Estimates, from a fitted model

Columns: ML-estimated θ_D [kelvin]; ML-estimated volume per atom V₀ [Å³/atom]; ML-estimated enthalpy of formation ΔH_f [eV/atom]; ML-estimated melting point [K]
Mn6Te2Ir = 258 16.40 -0.23 1400
Cu4CoLi3SbO9 = 449 10.08 -1.4 1300
HoMg2 = 276 25.6 -0.11 1200
LaCuSi3 = 425 18.06 -0.52 1400
Pd2PrB2C = 376 13.04 -0.55 1900
RuTiSb = 298 18.84 -0.54 1800
Ho2TeS2N13 = 264 16.82 0.06 780
Au2FeY = 214 18.44 -0.48 1400
Ca3Sb = 266 32.6 -0.77 1600
OsMn3BaO9 = 352 12.25 -2.0 1400
Rh2NbSiC = 364 12.87 -0.56 1900
Ni0.44Co0.56B [Pnma, #62] = 696 7.95 -0.33 1600
Cu13Yb = 318 12.84 -0.08 1300
NbSi2Ir3 = 310 13.98 -0.67 2000
La4SrGe4Ni4Cu2 = 248 20.8 -0.63 1300
NaBGe4N4 = 405 15.20 -0.26 1100
Cr2NbO4 = 480 11.29 -2.3 1900
BiK = 127 39.1 -0.44 820
Tb2Se3 = 239 24.7 -2.1 1900
V5Se4 = 331 16.35 -0.80 1800
Ni34Cu9Rh19Mn19Ti19 = 388 13.03 -0.43 1500
BCo3Mn2 = 484 10.46 -0.24 1600
Re3Si6.71Al0.29 = 558 13.21 -0.31 2000
NiF0.07O0.93 = 583 9.30 -1.3 2100